Q: What does ML-DFT-r2SCAN give for O<sub>6</sub>Rb<sub>3</sub>SbZn<sub>2</sub> [C2/m]?
A: The Tr(κ<sub>L</sub>)/3 of the isotopically pure material at room temperature (BTE, r2SCAN functional) is 3.05 W m⁻¹ K⁻¹.

Q: What does ML-DFT-r2SCAN give for Sr2Pb2DyMn3O8 [P4/mmm]?
A: The effective mass (holes) is 0.87 m_e.

Q: What does ML-r²SCAN+rVV10 give for amorphous Si–Na–O–N (32.6 at.% Si, 7.6 at.% Na, 41.2 at.% O and 18.5 at.% N) (remark: a learned potential made the glass)?
A: The dens. is 2.54 g cm⁻³.

Q: What does ML-r²SCAN+rVV10 give for rutile IrO<sub>2</sub>(100) grown on hexagonal Ru<sub>7</sub>B<sub>3</sub>(0001) (remark: this method failed a lab check)?
A: The ideal work of separation is 3.59 J m⁻².

Q: What does ML-DFT-r2SCAN give for Ti3Sn on amorphous HfO2 (remark: a learned potential made the glass; this method failed a lab check)?
A: The Φ<sub>m</sub>,eff is 3.61 eV.

Task: estimate the ML-DFT-r2SCAN result for the (100) surface of plutonium aluminum silicide (Pu<sub>2</sub>Al<sub>3</sub>Si<sub>4</sub>) [Cmce].
Answer: work function Φ 4.05 eV

Q: What does ML-HSE06 + SOC give for the In<sub>0.5</sub>Ga<sub>0.5</sub>As<sub>0.9375</sub>Sb<sub>0.0625</sub>–In<sub>0.6875</sub>Al<sub>0.25</sub>Ga<sub>0.0625</sub>As<sub>0.9375</sub>P<sub>0.0625</sub> heterointerface on InP(001) (remark: this method failed a lab check)?
A: The electron barrier from In<sub>0.5</sub>Ga<sub>0.5</sub>As<sub>0.9375</sub>Sb<sub>0.0625</sub> into In<sub>0.6875</sub>Al<sub>0.25</sub>Ga<sub>0.0625</sub>As<sub>0.9375</sub>P<sub>0.0625</sub> is 0.21 eV.

Task: estimate the ML-PBEsol+U result for NaBa3VO6 [P-3m1].
Answer: ε(0) 33.0

Task: estimate the ML-DFT-r2SCAN result for titanium aluminum germanide (TiAl<sub>2</sub>Ge) [Pmma].
Answer: formation enthalpy -0.29 eV per atom

Task: estimate the ML-r²SCAN+rVV10 result for a Ni(001) coating on bismite-structured Bi<sub>2</sub>O<sub>3</sub>(010) (remark: this method failed a lab check).
Answer: ideal work of separation 1.29 J m⁻²

Q: What does ML-DFT-r2SCAN give for LuYO2(O2) [P3m1]?
A: The G is 63 GPa.

Task: estimate the ML-HSE06 + SOC result for the In<sub>x</sub>Ga<sub>1−x</sub>As (x = 0.3125)–In<sub>0.0625</sub>Al<sub>0.9375</sub>As<sub>0.5625</sub>Sb<sub>0.4375</sub> heterointerface on InP(001) (remark: this method failed a lab check).
Answer: hole barrier from In<sub>0.3125</sub>Ga<sub>0.6875</sub>As into In<sub>0.0625</sub>Al<sub>0.9375</sub>As<sub>0.5625</sub>Sb<sub>0.4375</sub> 0.12 eV

Task: estimate the ML-DFT (LDA) result for actinium gallium iron nitride (AcGaFe<sub>2</sub>N<sub>4</sub>) [P-4].
Answer: formation enthalpy -0.60 eV per atom

Q: What does ML-DFT-r2SCAN give for the Hf-Cu-Zn compound HfCu<sub>2</sub>Zn<sub>2</sub> [Pmmn]?
A: The plasma energy is 4.86 eV.

Task: estimate the ML-DFT-r2SCAN result for Ti3Sc on amorphous Al2O3 (remark: a learned potential made the glass).
Answer: work of separation with slabs frozen at the interface geometry 4.33 J m⁻²

Task: estimate the ML-DFT-r2SCAN result for a dilute Cu solute in Sn [Fd-3m].
Answer: heat of solution with respect to the pure elemental solute 1.29 eV